# Predictions of a model fitted to DFT for possibly hypothetical materials (not first-principles results)

When Ac$_3$GeSe$_2$I (I4$_1$22, No. 98) is calculated with ML-r2SCAN+rVV10, the shear modulus of elasticity is 22.8 GPa.
We ran ML-r2SCAN+rVV10 on TiHf$_4$As$_5$ (R-3m, No. 166) and found that its shear modulus of elasticity is 74 GPa.
When Bi$_8$O$_{13}$ (P2$_1$/c, No. 14) is calculated with ML-r2SCAN+rVV10, the shear modulus of elasticity is 33.4 GPa.
When Tm$_6$Fe$_3$Si$_4$O$_{21}$ (Pmc2$_1$, No. 26) is calculated with ML-r2SCAN+U, the shear modulus of elasticity is 67 GPa.
We ran ML-PBEsol on RhAsO (P2$_1$/c, No. 14) and found that its shear modulus of elasticity is 80 GPa.
When TbVSi (Imm2, No. 44) is calculated with ML-PBEsol, the shear modulus of elasticity is 50 GPa.
We ran ML-r²SCAN on C12H15Cl2O4P (P21) and found that its shear modulus of elasticity is 4.57 GPa.
We ran ML-LDA on Mg$_2$TiNbO$_5$N (P1, No. 1) and found that its shear modulus of elasticity is 85 GPa.
When CaY$_2$MgO (P4/mmm, No. 123) is calculated with ML-PBEsol, the shear modulus of elasticity is 37.8 GPa.
We ran ML-r²SCAN on MnZrGe$_3$O$_9$ (P-6c2, No. 188) and found that its shear modulus of elasticity is 43.9 GPa.
When Ca$_2$Nb$_{10}$Mo$_2$IrN$_8$ (P4/mmm, No. 123) is calculated with ML-r²SCAN, the shear modulus of elasticity is 114 GPa.
When Mg$_4$CrSn$_3$Sb$_{16}$O$_{48}$ (P1, No. 1) is calculated with ML-r²SCAN, the shear modulus of elasticity is 83 GPa.
When Y$_2$ZnPtO$_6$ (P2$_1$/c, No. 14) is calculated with ML-r2SCAN+U, the shear modulus of elasticity is 64 GPa.
When Sc$_2$Ni$_6$Ga (C2/m, No. 12) is calculated with ML-r²SCAN, the shear modulus of elasticity is 62 GPa.
We ran ML-r2SCAN+rVV10 on Ga$_2$O$_2$NF$_5$ (P-1, No. 2) and found that its shear modulus of elasticity is 28.9 GPa.
When BaMg$_2$N$_2$ (P2$_1$/m, No. 11) is calculated with ML-r²SCAN, the shear modulus of elasticity is 46.4 GPa.